- SSe$_{2}$Tl$_{2}$ (Cmc2$_{1}$): ML-r²SCAN+rVV10 (remark: without LO-TO splitting) highest-frequency Γ mode without LO–TO splitting 375 cm^-1
- BiClCrO$_{4}$ (C2/m): ML-r²SCAN+rVV10 (remark: without LO-TO splitting) highest-frequency Γ mode without LO–TO splitting 969 cm^-1